# Surrogate-model predictions (not calculations)

ML-r²SCAN gives Li8 Se6 Ta1 (P1̄) (remark: without LO-TO splitting) a top optical phonon of 417 cm⁻¹.
ML-r²SCAN gives Ga2 Mn6 O1 (Fm3̄m) (remark: without LO-TO splitting) a top optical phonon of 428 cm⁻¹.
ML-r2SCAN+rVV10 gives Ba6P3ICl2 (P-3m1) (remark: without LO-TO splitting) a top optical phonon of 232 cm⁻¹.
ML-r²SCAN gives H3 K1 O8 Se2 (P2₁/c) (remark: without LO-TO splitting) a top optical phonon of 3088 cm⁻¹.
ML-r²SCAN gives In1 La2 Se4 (Cmcm) (remark: without LO-TO splitting) a top optical phonon of 192 cm⁻¹.
ML-r2SCAN0 predicts that Ba2 Hf1 O4 (P4₂/ncm) (remark: without LO-TO splitting) has a top optical phonon of 737 cm⁻¹.
ML-r²SCAN gives Y3SbO7 (Cmcm) (remark: without LO-TO splitting) a top optical phonon of 801 cm⁻¹.
ML-r²SCAN gives B24 O48 Pt1 Sc7 (P1) (remark: without LO-TO splitting) a top optical phonon of 1717 cm⁻¹.